| crystal | space group | case | theory | remark | result |
|---|---|---|---|---|---|
| VWRe2 | Fm-3m | (110) surface | ML-r2SCAN | - | surface energy σ 3.33 J m-2 |
| AcYB6O12 | R-3m | - | ML-PBEsol+U | - | high-frequency relative permittivity 2.98 |
| ZnSe/SiGe (68.75% Ge), pseudomorphic on Si0.875Ge0.125(001) | - | - | ML-HSE06 + spin-orbit coupling | this method failed a lab check | ΔEc (second layer relative to the first layer) -0.02 eV |
| VH2 contact to Si(111) | - | - | ML-r2SCAN with HSE06 band edges | this method failed a lab check | n-type Schottky barrier 0.37 eV |